{"formula": "Ba7NbFe7O23", "sg": "R-3m, no. 166", "xc": "ML-DFT (PBEsol)", "bulk resistivity at room temperature [μΩ·cm]": 101}
{"formula": "a-Ge15Sb17Te68", "xc": "ML-r²SCAN with HSE06's shift", "remark": "a learned potential made the glass; this method failed a lab check", "estimated Tauc bandgap Eg [eV]": 0.55}